Rough figures, taken from calculations and perturbed at random

{"formula": "monoclinic ZrO2", "sg": "P21/c", "case": "La on Zr's site next to N on O's site", "xc": "approximate HSE06", "complex binding energy (energy cost of separating the pair) for La_{Zr} (q = -1) + N_{O} (q = +1) ⇌ (La_{Zr}–N_{O}) (q = 0) [eV]": 0.69}
{"formula": "alpha-Al2O3", "sg": "R-3c", "case": "Zn on Al's site next to interstitial H", "xc": "approximate HSE06", "complex binding energy (energy cost of separating the pair) for neutral pair from neutral constituents [eV]": 5.89}
{"formula": "GaN", "case": "complex formed by In replacing Ga and interstitial H (In_{Ga}–H_{i})", "xc": "approximate HSE06", "complex binding energy (energy cost of separating the pair) for In_{Ga} (q = 0) + H_{i} (q = -1) ⇌ (In_{Ga}–H_{i}) (q = -1) [eV]": 0.5}
{"formula": "monoclinic HfO2", "case": "complex formed by Sr replacing Hf and Zr replacing Hf (Sr_{Hf}–Zr_{Hf})", "xc": "approximate HSE06", "remark": "the host may rearrange around Sr_Hf–Zr_Hf(+2); the host may rearrange around Sr_Hf(+2)", "complex binding energy (energy cost of separating the pair) for Sr_{Hf} (q = +2) + Zr_{Hf} (q = 0) ⇌ (Sr_{Hf}–Zr_{Hf}) (q = +2) [eV]": -0.81}